Machine-learning estimates for materials that may not exist (not first-principles results).

[ML-r2SCAN with hybrid band edges] amorphous Ta0.7Ho0.3O2.2 on GaN (remark: a learned potential made the glass; this method failed a lab check; 4f levels left out): electron barrier height = 1.50 eV
[ML-r2SCAN with hybrid band edges] Dy₂Zn₂O₅–InGaSb₂ interface (remark: a learned potential made the glass; this method failed a lab check; 4f levels left out): electron barrier height = 1.69 eV